Predictions of a model fitted to DFT for known or invented materials (not simulated directly):

Calculations on V_{S} migration in Y2S3 [R-3m] (ion charge: -2, path: the easiest) with ML-r2SCAN+rVV10 on a learned potential's paths yield a migration barrier of 1.2 eV.
With ML-HSE06 on a learned potential's paths, we obtain for V_{K} migration in K2MnAlS4 [Fddd] (ion charge: 1, path: the easiest) a migration barrier of 0.4 eV.